Estimated by a model fitted to DFT

- P63/m Nb3Te4(10-10) on Pm-3n Nb3Sn(100): ML-r²SCAN+rVV10 work of separation 2.1 J m-2
- barium orthoplumbate (001) (I4/mmm) grown on zirconia(100) (P42/nmc): ML-r²SCAN+rVV10 work of separation 1.4 J m-2
- molybdenum disulfide (0001) (R3m) grown on germanium(110) (Fd-3m): ML-r²SCAN+rVV10 work of separation 0.3 J m-2
- Pm-3m ScPd3(111) on Im-3m Na(110): ML-r²SCAN+rVV10 work of separation 1.5 J m-2
- ZrRu(111) (Pm-3m) grown on Ni3Sn4(100) (C2/m): ML-r²SCAN+rVV10 work of separation 3.8 J m-2
- Hf(0001) on AlN(11−20) (wurtzite structure): ML-r²SCAN+rVV10 (remark: this method failed its lab check) work of separation 2.7 J m-2
- sodium iodide (110) (Fm-3m) grown on lanthanum zirconate (110) (Fd-3m): ML-r²SCAN+rVV10 work of separation 0.4 J m-2
- vanadium(110) (Im-3m) grown on tin(110) (I41/amd): ML-r²SCAN+rVV10 work of separation 2.8 J m-2
- indium monotelluride (100) (Fm-3m) grown on BaMg2P2(0001) (P-3m1): ML-r²SCAN+rVV10 (remark: this method failed a lab check: work of separation) work of separation 0.6 J m-2
- Pmn21 TaIrTe4(001) on Pnma TiSi(001): ML-r²SCAN+rVV10 work of separation 0.9 J m-2
- Fd-3m Gd2Ti2O7(110) on P2/c ScTaO4(110): ML-r²SCAN+rVV10 work of separation 1.6 J m-2
- P63/mcm Y5Ge3(0001) on P63/mmc C(0001): ML-r²SCAN+rVV10 work of separation 1 J m-2
- Fd-3m ZnCr2O4(110) on Fm-3m PbF2(110): ML-r²SCAN+rVV10 work of separation 1.1 J m-2
- magnesium(10-11) (P63/mmc) grown on magnesium aluminate (110) (Fd-3m): ML-r²SCAN+rVV10 (remark: this method failed a lab check: work of separation) work of separation 1.3 J m-2
- YIr2(111) (Fd-3m) grown on NbPd3(001) (I4/mmm): ML-r²SCAN+rVV10 work of separation 4.2 J m-2
- diiridium phosphide (111) (Fm-3m) grown on NbRu(111) (P4/mmm): ML-r²SCAN+rVV10 work of separation 5.1 J m-2
- NbIr(101) (P4/mmm) grown on palladium tetrafluoride (110) (Fdd2): ML-r²SCAN+rVV10 (remark: this method failed a lab check: work of separation) work of separation 5.3 J m-2
- Fd-3m NdMg2(100) on F-43m ZnTe(100): ML-r²SCAN+rVV10 (remark: this method failed a lab check: work of separation) work of separation 1.9 J m-2
- yttrium monosilicide (111) (Cmcm) grown on Ti5Te4(110) (I4/m): ML-r²SCAN+rVV10 work of separation 1.1 J m-2
- Fd-3m LaNi2(110) on Pnnm CaCl2(110): ML-r²SCAN+rVV10 (remark: this method failed a lab check: work of separation) work of separation 0.6 J m-2
- KYS2(0001) (R-3m) grown on SrMg2Bi2(0001) (P-3m1): ML-r²SCAN+rVV10 work of separation 0.5 J m-2
- P6422 TaSi2(10-10) on Cmc21 ZrGeTe4(010): ML-r²SCAN+rVV10 (remark: this method failed a lab check: work of separation) work of separation 1.2 J m-2
- Si3Ge(112) (P-4m2) [diamond structure (110)] grown on KLaTe2(11-20) (R-3m): ML-r²SCAN+rVV10 work of separation 0.9 J m-2
- silver chloride (100) (Fm-3m) grown on magnesium aluminate (100) (Fd-3m): ML-r²SCAN+rVV10 work of separation 1.1 J m-2
- lutetium(10-10) (P63/mmc) grown on palladium(111) (Fm-3m): ML-r²SCAN+rVV10 work of separation 5.1 J m-2
- thorium monotelluride (110) (Pm-3m) grown on tungsten trioxide (001) (P4/nmm): ML-r²SCAN+rVV10 (remark: this method failed a lab check: work of separation) work of separation 2.4 J m-2
- Cmcm ZrGe2(010) on P4/mmm MnPt(110): ML-r²SCAN+rVV10 work of separation 3.7 J m-2
- rhodium(100) (Fm-3m) grown on Ru2B3(10-12) (P63/mmc): ML-r²SCAN+rVV10 work of separation 4.9 J m-2
- Fm-3m PtIn2(111) on P6/mmm SrAg5(0001): ML-r²SCAN+rVV10 work of separation 1.6 J m-2
- Fddd TiGe2(111) on P63/mcm Zr5Al3C(10-11): ML-r²SCAN+rVV10 work of separation 3.4 J m-2
- hafnium monosilicide (210) (Pnma) grown on barium selenide (100) (Fm-3m): ML-r²SCAN+rVV10 (remark: this method failed a lab check: work of separation) work of separation 0.7 J m-2
- iridium oxide (100) (P42/mnm) grown on bismuth tantalate (010) (Pnna): ML-r²SCAN+rVV10 (remark: this method failed a lab check: work of separation) work of separation 0.6 J m-2